Approximate values: calculated results with some random noise added.

In approximate r²SCAN, the vacancy formation energy (Evf) associated with vacancy-mediated Ru diffusion on the Mo sublattice in bcc Mo is 2.9 eV.
We report the approximate r²SCAN work per unit area to separate the interface without relaxation for a crystalline Nb3Os electrode on amorphous ZrO2 (remark: a learned potential made the glass) as 3.36 J m⁻².
Approximate r²SCAN grain boundary segregation free energy for the O impurity in Co at T = 750 K: about -1.07 eV.
Question: For a CsPbCl3(100) [Pm-3m]/CaHI(001) [P4/nmm] stack, what is the interface separation energy in approximate r2SCAN+rVV10? Answer: about 0.0 J m⁻².
Turning to the C impurity in Al at T = 850 K, the approximate r²SCAN grain boundary segregation free energy amounts to -0.30 eV.
With approximate HSE06 (VASP, unrelaxed, k points: 2), the change in electron barrier height (ΔΦB,n) for Al for Ge in plane 1 (site 2, with 3 Ti, 2 Ge and 1 Si as neighbours) at a contact of amorphous Ti0.50(Si,Ge)0.50 on Si0.5Ge0.5, sample 10 is -0.04 eV.
System: B in a void on the film side of the a-Ti0.50Si0.50/Si interface (sample 4, site 2, coordinated by 1 Ti and 2 Si); functional: approximate r2SCAN (VASP, relaxed); segregation energy relative to the bulk: -0.9 eV.
The approximate r²SCAN E(dopant in In0.5Al0.5P) − E(dopant in In0.5Ga0.5P) for bismuth occupying the phosphorus site at the boundary between the In0.5Al0.5P layer and the underlying In0.5Ga0.5P(001) (sheet concentration of 1.55×10¹⁴ atoms/cm²) is 0.19 eV.
For the association energy for Zr_Si^{0} + F_i^{-} → (Zr_Si–F_i)^{-} (energy cost of separating the pair) of the (Zr_Si + F_i) complex in α-quartz SiO2 (remark: Zr_Si–F_i can rearrange into a lower defect; F_i can rearrange into a lower defect), approximate HSE yields 1.2 eV.
